ML estimates for known or invented materials.

## La₂Zn (space group I4/mmm)
ML-r²SCAN results
universal anisotropy: 0.4

## La₄CoIr (space group Cmmm)
ML-r²SCAN results
Fermi velocity v_F (rms): 3.8 ×10⁵ m/s

## ZnNi13Pd2W2 (space group Cm)
ML-r²SCAN results
shear-wave speed c_s: 2.9 km s⁻¹

## Zr5SiTe3 (space group Pnma)
ML-r²SCAN results
cohesion energy: 5.4 eV/atom

## CaLa₄Mg₂Si₆Pd₈ (space group P4₂/mnm)
ML-r²SCAN results
real relative permittivity (n² − k²) at 633 nm: -1

## Ru₂Ir₃Zn (space group P4/mmm)
ML-r²SCAN results
resistivity scaling figure of merit ρλ for the best axis: 5.5 ×10⁻¹⁶ Ω m²

## VCrSi₂ (space group Amm2)
ML-r²SCAN results
cohesion energy: 4.7 eV/atom

## Cs₂LiSb (space group Cmcm)
ML-r2SCAN + spin-orbit coupling results
valence-band spin-splitting strength α_v: 0.000 eV Å

## LaTiSb3O11 (space group C2)
ML-r²SCAN results
shear-wave speed c_s: 3.3 km s⁻¹

## double perovskite Sr₂EuRuO₆, T = 300 K
ML-r²SCAN results
phonon frequency below which 50% of the heat is carried: 55 1/cm

## K₃SbSeS₃ (space group I2₁2₁2₁)
ML-r2SCAN shifted to the HSE06 gap results
Δn (long-wavelength limit): 0.06

## GaS (space group P63/mmc), F on S's site, in the growth that favours it most
ML-r2SCAN+rVV10 with HSE06 band edges results
remark: further charges may be stable
defect formation energy at the valence band maximum (q = -1): 3.0 eV

## PtFe(SeO₄)₂ (space group C2/m), T = 300 K
ML-r2SCAN+U results
percentage contribution of four-phonon processes to the scattering of heat-carrying phonons: 16

## Y₃MoMnBeSi₂ (space group C2/m)
ML-r²SCAN results
theoretical density: 5.1 g cm⁻³

## CaRhRu₂Ga₄ (space group R3̄m)
ML-r²SCAN results
L* value: 77